Surrogate-model predictions

zinc-blende AlAs, Zr dopant on an Al site next to interstitial Li by surrogate HSE06 (remark: shallow levels aren't counted) -> (2+/+) level's depth below the conduction band minimum 0.72 eV
alpha-quartz GeO2, Ta dopant on a Ge site next to a Ti dopant on a Ge site by ML-HSE06 (remark: shallow levels aren't counted) -> (+/0) level relative to the valence band maximum 5.03 eV
β-Ga2O3 [C2/m], Mn on Ga's site next to Re on Ga's site by estimated HSE06 -> binding energy of the complex (Mn_{Ga}[+] + Re_{Ga}[2+] -> (Mn_{Ga}–Re_{Ga})[3+], energy released on pairing) -0.17 eV
α-Al2O3 [R-3c], Mo dopant on an Al site next to a Sc dopant on an Al site by ML-predicted HSE06 -> binding energy of the complex (neutral pair from neutral constituents, energy released on pairing) 0.23 eV
4H-SiC [P63mc], F on Si's site next to Sb on C's site by ML-predicted HSE06 (remark: shallow levels aren't counted) -> (0/-) level relative to the valence band maximum 2.53 eV
rock-salt MgO, B dopant on a Mg site next to interstitial vanadium by surrogate HSE06 -> binding energy of the complex (neutral pair from neutral constituents, energy released on pairing) 3 eV
cuprite Cu2O, C dopant on a Cu site next to a Cl dopant on an O site by ML-predicted HSE06 -> binding energy of the complex (neutral pair from neutral constituents, energy released on pairing) 1.8 eV
monoclinic HfO2 [P21/c], K on Hf's site next to S on O's site by surrogate HSE06 -> binding energy of the complex (neutral pair from neutral constituents, energy released on pairing) 4.03 eV
SnO [P4/nmm], Sb migration by the interstitial mechanism, tetragonal, charge +3 by surrogate r²SCAN -> migration barrier 1.14 eV
HfSiO4 [I41/amd], Mo on Si's site next to Te on O's site by ML-estimated HSE06 (remark: shallow levels aren't counted) -> (+/0) level relative to the valence band maximum 3.77 eV
hexagonal La2O3 [P-3m1], interstitial Zr (Zr_{i}) diffusion, doubly positive by estimated r²SCAN -> migration barrier 1.68 eV
CuAu-I ordered InGaAs2, Sr dopant on a Ga site next to interstitial Mn, ordered mixed crystal by estimated HSE06 -> binding energy of the complex (neutral pair from neutral constituents, energy released on pairing) 1.06 eV
diamond cubic Si [Fd-3m], Li on Si's site next to Te on Si's site by surrogate HSE06 (remark: shallow levels aren't counted) -> (0/-) level relative to the valence band maximum 1.04 eV
diamond-cubic Ge, substitutional Bi dopant next to interstitial Mn by surrogate HSE06 -> binding energy of the complex (neutral pair from neutral constituents, energy released on pairing) 0.25 eV
rutile TiO2 [P42/mnm], Zn–vacancy pair moving on the Ti sublattice, net charge -6 by estimated r²SCAN -> migration barrier 1.56 eV
C [Fd-3m], substitutional Be dopant next to a substitutional W dopant by ML-HSE06 -> binding energy of the complex (Be_{C}[2-] + W_{C}[2+] -> (Be_{C}–W_{C})[0], energy released on pairing) 5.4 eV
ordered zinc-blende SiGe [F-43m], interstitial Re (Re_{i}) diffusion, net charge 0 by ML-estimated r²SCAN -> migration barrier 1.42 eV
wurtzite AlN, As dopant on a N site next to a C dopant on a N site by surrogate HSE06 -> binding energy of the complex (neutral pair from neutral constituents, energy released on pairing) 0.74 eV
zinc-blende ZnS [F-43m], Se–vacancy pair moving on the S sublattice, doubly positive by ML-r²SCAN -> migration barrier 1.79 eV
cubic Y2O3 [Ia-3], Zn on Y's site next to interstitial O by ML-predicted HSE06 -> binding energy of the complex (Zn_{Y}[+] + O_{i}[0] -> (Zn_{Y}–O_{i})[+], energy released on pairing) 1.25 eV
fluorite-type CaF2 [Fm-3m], interstitial N (N_{i}) diffusion, triply negative by estimated r²SCAN -> migration barrier 1.77 eV
c-In2O3, Lu dopant on an In site next to a N dopant on an O site by surrogate HSE06 -> binding energy of the complex (Lu_{In}[0] + N_{O}[-] -> (Lu_{In}–N_{O})[-], energy released on pairing) -0.31 eV
ZrSiO4 [I41/amd], Mo on Si's site next to Zn on Si's site by estimated HSE06 (remark: shallow levels aren't counted) -> (+/0) level relative to the valence band maximum 1.05 eV
low quartz (SiO2), Sc dopant on a Si site next to a Sc dopant on a Si site by surrogate HSE06 (remark: shallow levels aren't counted) -> (0/-) level relative to the valence band maximum 1.69 eV